hexagonal SrAs4O11 [P6322], neutral As vacancy, As-rich chemical potentials
functional: ML-r2SCAN
defect formation energy: 9.3 eV

rhombohedral W5Se4S6 [R3m], Se vacancy
functional: ML-r²SCAN+rVV10 with HSE06 band edges
remark: further charges may be stable
acceptor level (0/-) above Ev: 1.2 eV

glassy GeO2-Ta2O5-TeO2-ZrO2 (25.8 mol% Ta2O5, 10.1 mol% TeO2 and 7.5 mol% ZrO2, balance GeO2)
functional: ML-r²SCAN+rVV10
remark: a learned potential made the glass
Young's modulus: 72 GPa

tetragonal Sr2BiSb2O7 [I4/mmm]
functional: ML-r²SCAN+U
predicted energy band gap: 0.0 eV

cubic BP [F-43m]
functional: ML-r²SCAN+rVV10
enthalpy of formation: -0.5 eV atom⁻¹

CaPtSi2 [P-3]
functional: ML-r2SCAN
compression modulus: 105 GPa

In0.0625Al0.3125Ga0.625P/In0.25Al0.3125Ga0.4375As on AlAs0.5625P0.4375(001)
functional: ML-HSE06 + SOC
remark: this method failed a lab check
VBO (In0.0625Al0.3125Ga0.625P − In0.25Al0.3125Ga0.4375As): -0.6 eV

cubic TaTe3As4Pd3Pt [P213]
functional: ML-r2SCAN
unscreened plasma frequency: 2.5 eV

stack of two MoNCl3 monolayers
functional: ML-r²SCAN+rVV10
remark: this method failed a lab check
work of adhesion: 0.16 J/m^2

hexagonal Mn3WN4 [P-62c]
functional: ML-PBEsol
shear modulus: 102 GPa

ScGa2/Ge(001) stack
functional: ML-r²SCAN with HSE06 band edges
remark: this method failed a lab check
n-type barrier height: 0.3 eV

TiN/4H-SiC(000-1) stack
functional: ML-r2SCAN
interfacial energy: 1.2 J/m^2

Ca2Al7InTe6Se8 [Cc]
functional: ML-r²SCAN and r²SCAN+rVV10
static dielectric constant κ: 10

NbCo2Ga/H-terminated diamond(111) stack
functional: ML-r2SCAN
interfacial energy: 1.3 J/m^2

Sn(100)–1L α-In2Se3 (octahedral In down) interface
functional: ML-r²SCAN+rVV10
ideal work of separation (unrelaxed): 0.5 J/m^2

orthorhombic RbAmGe2Sb2S8 [Imm2]
functional: ML-r²SCAN+rVV10
shear modulus: 15 GPa

a-HfSiO4/largely disordered Y3Pt interface, interfacial oxygen 4.5 nm⁻²
functional: ML-r2SCAN
remark: a learned potential made the glass; this method failed a lab check
effective work function (EWF): 3.7 eV

VGe2/InP(110) stack
functional: ML-r2SCAN
interfacial energy: 1.1 J/m^2

triclinic CdBiAs [P1]
functional: ML-HSE06
predicted energy band gap: 0.0 eV

cubic YRh2Sc20 [Fd-3m]
functional: ML-r2SCAN
compression modulus: 62 GPa

orthorhombic K2UBr5 [Pnma]
functional: ML-r²SCAN+U+rVV10
predicted energy band gap: 2.3 eV

Au(111) on top of Fe2P-type Pd2Si(0001)
functional: ML-r²SCAN+rVV10
remark: this method failed a lab check
interfacial work of separation: 2.4 J/m^2

tetragonal MgAu2SnS4 [P-4]
functional: ML-r2SCAN
direction-averaged coefficient of linear thermal expansion (CLTE) at 300 K: 9 ppm/°C

Ga0.125In0.875As/InP heterostructure on CdSe0.625Te0.375(110)
functional: ML-HSE06 + SOC
remark: this method failed a lab check
VBO (In0.875Ga0.125As − InP): 0.3 eV